A fitted model's guesses for possibly hypothetical materials (not simulated directly)

* amorphous Zn37Ga35In28 oxide: ML-r2SCAN+rVV10 (remark: a learned potential made the glass) average cation coordination 4.70
* SiCaON glass (33.5 at.% Si, 5.4 at.% Ca, 38.5 at.% O and 22.6 at.% N): ML-r2SCAN+rVV10 (remark: a learned potential made the glass) average cation coordination 4.27
* aluminum tantalum silicon oxide glass (Al₀.₄₃Ta₀.₃₉Si₀.₁₈O₁.₉₈): ML-r2SCAN+rVV10 (remark: a learned potential made the glass) average cation coordination 4.76
* hafnium aluminum zirconium oxide glass (Hf₀.₆₃Al₀.₂₆Zr₀.₁₁O₁.₈₇): ML-r2SCAN+rVV10 (remark: a learned potential made the glass) average cation coordination 6.01
* tungsten phosphorus strontium oxide glass (W₀.₆₃P₀.₂₁Sr₀.₁₆O₂.₅₇₅): ML-r2SCAN+rVV10 (remark: a learned potential made the glass) average cation coordination 5.23
* amorphous Al67La22Mg11 oxide: ML-r2SCAN+rVV10 (remark: a learned potential made the glass) average cation coordination 5.00
* amorphous Mo42Mg31La27 oxide: ML-r2SCAN+rVV10 (remark: a learned potential made the glass) average cation coordination 5.75
* aluminum tellurium oxide glass (Al₀.₉₁Te₀.₀₉O₁.₅₄₅): ML-r2SCAN+rVV10 (remark: a learned potential made the glass) average cation coordination 4.61
* boron silicon potassium oxide glass (B₀.₆₅Si₀.₂₃K₀.₁₂O₁.₄₉₅): ML-r2SCAN+rVV10 (remark: a learned potential made the glass) average cation coordination 3.91
* zirconium aluminum tantalum oxide glass (Zr₀.₆₉Al₀.₁₇Ta₀.₁₄O₁.₉₈₅): ML-r2SCAN+rVV10 (remark: a learned potential made the glass) average cation coordination 6.16
* amorphous Co74Ge16La10 oxide: ML-r2SCAN+rVV10 (remark: a learned potential made the glass) average cation coordination 4.96
* zinc silicon tungsten oxide glass (Zn₀.₅₁Si₀.₃₁W₀.₁₈O₁.₆₇): ML-r2SCAN+rVV10 (remark: a learned potential made the glass) average cation coordination 4.32
* aluminum niobium oxide glass (Al₀.₈Nb₀.₂O₁.₇): ML-r2SCAN+rVV10 (remark: a learned potential made the glass) average cation coordination 4.89
* SiBON glass (33 at.% Si, 4.5 at.% B, 41.9 at.% O and 20.6 at.% N): ML-r2SCAN+rVV10 (remark: a learned potential made the glass) average cation coordination 3.84
* gallium germanium tungsten bismuth oxide glass (Ga₀.₃₈Ge₀.₃₅W₀.₂₃Bi₀.₀₄O₂.₀₂): ML-r2SCAN+rVV10 (remark: a learned potential made the glass) average cation coordination 4.49
* tin zinc indium gallium oxide glass (Sn₀.₅₈Zn₀.₂₇In₀.₀₉Ga₀.₀₆O₁.₆₅₅): ML-r2SCAN+rVV10 (remark: a learned potential made the glass) average cation coordination 5.41
* amorphous Al38Ge34Ti28 oxide: ML-r2SCAN+rVV10 (remark: a learned potential made the glass) average cation coordination 4.72
* amorphous Ge60Al40 oxide: ML-r2SCAN+rVV10 (remark: a learned potential made the glass) average cation coordination 4.37
* YZrTiSiON glass (12.3 at.% Y, 10.8 at.% Zr, 8.1 at.% Ti, 7.3 at.% Si, 43.1 at.% O and 18.5 at.% N): ML-r2SCAN+rVV10 (remark: a learned potential made the glass) average cation coordination 5.62
* SiBCaLaON glass (18.5 at.% Si, 9.9 at.% B, 9.5 at.% Ca, 5.2 at.% La, 33.1 at.% O and 23.9 at.% N): ML-r2SCAN+rVV10 (remark: a learned potential made the glass) average cation coordination 4.57
* ZrBaON glass (29.9 at.% Zr, 10 at.% Ba, 40.9 at.% O and 19.2 at.% N): ML-r2SCAN+rVV10 (remark: a learned potential made the glass) average cation coordination 6.05
* boron silicon aluminum oxide glass (B₀.₅₅Si₀.₃₃Al₀.₁₂O₁.₆₆₅): ML-r2SCAN+rVV10 (remark: a learned potential made the glass) average cation coordination 3.46
* lanthanum aluminum hafnium oxide glass (La₀.₄Al₀.₄Hf₀.₂O₁.₆): ML-r2SCAN+rVV10 (remark: a learned potential made the glass) average cation coordination 5.76
* AlGaON glass (26.2 at.% Al, 19 at.% Ga, 28.5 at.% O and 26.3 at.% N): ML-r2SCAN+rVV10 (remark: a learned potential made the glass) average cation coordination 4.25
* amorphous Si51Al49 oxynitride with 5% N: ML-r2SCAN+rVV10 (remark: a learned potential made the glass) average cation coordination 4.17
* hafnium lanthanum silicon germanium oxide glass (Hf₀.₆₄La₀.₂₃Si₀.₀₈Ge₀.₀₅O₁.₈₈₅): ML-r2SCAN+rVV10 (remark: a learned potential made the glass) average cation coordination 6.24
* amorphous Ti53Cu35La12 oxide: ML-r2SCAN+rVV10 (remark: a learned potential made the glass) average cation coordination 5.58
* indium tin silicon oxide glass (In₀.₇₂Sn₀.₁₇Si₀.₁₁O₁.₆₄): ML-r2SCAN+rVV10 (remark: a learned potential made the glass) average cation coordination 5.51
* zirconium lanthanum yttrium oxide glass (Zr₀.₆₄La₀.₂₈Y₀.₀₈O₁.₈₂): ML-r2SCAN+rVV10 (remark: a learned potential made the glass) average cation coordination 6.58
* indium zinc germanium tin oxide glass (In₀.₅₃Zn₀.₃₇Ge₀.₀₆Sn₀.₀₄O₁.₃₆₅): ML-r2SCAN+rVV10 (remark: a learned potential made the glass) average cation coordination 5.06
* zinc indium scandium phosphorus oxide glass (Zn₀.₅₁In₀.₁₉Sc₀.₁₇P₀.₁₃O₁.₃₇₅): ML-r2SCAN+rVV10 (remark: a learned potential made the glass) average cation coordination 4.73
* hafnium tantalum tellurium oxide glass (Hf₀.₄₃Ta₀.₃₅Te₀.₂₂O₂.₁₇₅): ML-r2SCAN+rVV10 (remark: a learned potential made the glass) average cation coordination 5.62